Crystal	Space group	System	Functional	Result
CuTe2 (copper ditelluride)	P-3m1, No. 164	-	ML-r²SCAN	plasma frequency along the direction where it is highest 7.76 eV
GaNi4La2Si3	P-4m2, No. 115	-	ML-r²SCAN	reflectance at 450 nm 42.1 %
Al3CuSnNiY3	P-6, No. 174	-	ML-r²SCAN	Poisson coefficient 0.238
CaCo(SeO4)2	C2/m	-	ML-r²SCAN+U	VB1–VB2 splitting in the spin channel of the VBM 0.130 eV
ScSm7Te6O30	R-3, No. 148	-	ML-r²SCAN+U	cell volume per atom 12.8 A^3/atom
P7H10ClAs	Pca21	-	ML-r²SCAN+rVV10 shifted to the HSE06 gap	long-wavelength refractive index 2.11
SrAl4Zn2GeAu10	P31m, No. 157	-	ML-r²SCAN	bulk modulus B 96 GPa
CoFeIn2Sr6O12	R-3c, No. 167	-	ML-r²SCAN+U	m_h* (DOS) 7.8 m_0
CuMn(PO4)2	P1	at 300 K	ML-r²SCAN+U	four-phonon share of heat-carrying phonon scattering in per cent 23.3
Al2Ta5S2	Cmce, No. 64	-	ML-r²SCAN	L* 77.1
TaV4Sb12S3	R-3m	-	ML-r²SCAN+rVV10	square root of the mean-square Fermi velocity 2.67 ×10⁵ m/s
Sr2GeO4 (strontium orthogermanate)	Pbam, No. 55	-	ML-r²SCAN	wavenumber ν̃ of the most intense IR line 267 cm^-1
Bi2Ti2Sc4ZrCa3S18	C2/c, No. 15	-	ML-r²SCAN+rVV10 and r²SCAN	intensity of the strongest infrared line 2808 km/mol
VTa6Sc2Rb3O22	C2, No. 5	-	ML-r²SCAN	effective longitudinal optical phonon frequency 67.1 meV
Ir2SiO7	P222_1, No. 17	-	ML-r²SCAN+rVV10	cell volume per atom 11.0 A^3/atom
Mn2NiAl2B2	Cmmm	-	ML-r²SCAN	real relative permittivity (n² − k²) at 633 nm 3.9
Ru4Zr	I4/m, No. 87	-	ML-r²SCAN	longitudinal speed of sound 6.07 km s⁻¹
Hf3NaN	Cmcm	-	ML-r²SCAN	lowest of the three principal unscreened plasma energies 2.07 eV
tetragonal SrGa4(112)/hexagonal Mg(0001) interface	-	-	ML-r²SCAN+rVV10	shortest nearest-neighbor distance across the interface 2.66 Å
USr2P3	C2/m, No. 12	-	ML-r²SCAN+rVV10 shifted to the HSE06 gap	long-wavelength refractive index 3.23
Nb2Ir3Ga	P63/mmc	-	ML-r²SCAN	estimated band-gap energy (incl. SOC) 0.00 eV
RuNiAs6	C2/m, No. 12	-	ML-r²SCAN	density of states at the Fermi level 0.0169 per eV per atom
Zr3P	Pnma, No. 62	-	ML-r²SCAN	elastic constant C66 73.3 GPa
Ga6Ir4Hf	I-42m, No. 121	-	ML-r²SCAN	estimated band-gap energy (incl. SOC) 0.00 eV
GaInMgO4	Imma, No. 74	-	ML-r²SCAN+SOC	r²SCAN bandgap including SOC 2.71 eV
MnKSb	P4/nmm, No. 129	-	ML-r²SCAN	vibrational free energy at 200 K -9.2 meV atom⁻¹
CrZr2Sb	P4/mmm, No. 123	-	ML-r²SCAN	spin polarisation of the current -7 %
YAgSnSe3	P3m1	-	ML-r²SCAN+rVV10 and r²SCAN	largest energy harvesting figure of merit e_31,f²/ε 2.91 GPa
Cu4Tl2P2Se3S3	P2_13, No. 198	-	ML-r²SCAN+rVV10	DOS effective mass m_d* of the conduction band 2.67 m_0
Rh4Co7Al11Zr56	R-3m, No. 166	-	ML-r²SCAN	L* 80.3
Zn4AuNi	P2_1/c, No. 14	-	ML-r²SCAN	interband imaginary permittivity ε″ at 5 eV 5.24
Ga2BeO4	Imma, No. 74	-	ML-r²SCAN	highest zone-center longitudinal optical phonon frequency 965 cm^-1